Surrogate-model predictions for known or invented materials:

Task: estimate the ML-r2SCAN+U result for Co3(PO4)2 (P21/c).
Answer: ratio of bulk modulus to shear modulus 2.3

Task: estimate the ML-r2SCAN+rVV10 result for Ca8SiSb5 (I-4).
Answer: bulk modulus −V(∂P/∂V) 41 GPa

Q: What does ML-r2SCAN shifted to the HSE06 gap give for Ge6Y2PtRu3O18 (P3m1)?
A: The long-wavelength limit of the optical refractive index n∞ is 2.3.

Q: What does ML-r2SCAN+rVV10 give for Mg2SrSb2 (P-3m1)?
A: The maximum phonon frequency is 276 1/cm.